A fitted model's guesses

According to an ML model of a dielectric-dependent hybrid + spin-orbit coupling, the K<sub>0.5</sub>Ag<sub>0.5</sub>TaO<sub>3</sub>/NaSbO<sub>3</sub> interface on a (001) Ba<sub>0.5</sub>Pb<sub>0.5</sub>TiO<sub>3</sub> substrate (remark: this method failed a lab check) has an electron barrier from the first layer into the second of -1.37 eV.
At the ML-r2SCAN+rVV10 level, the Te_Se + Se_Te antisite pair in Sb<sub>4</sub>Se<sub>3</sub>Te<sub>3</sub> (Pmc2<sub>1</sub>) (charge: 0) shows an energy to exchange two nearby atoms of 0.03 eV.
According to ML-DFT (r2SCAN), AlNb<sub>2</sub>Ni<sub>2</sub> (Cmmm) has a plasma frequency of 4.61 eV.
According to ML-DFT-PBEsol, Ag<sub>9</sub>Ca<sub>4</sub>Si<sub>3</sub>Ta<sub>3</sub> (I4/mmm) has a shear modulus of 38.0 GPa.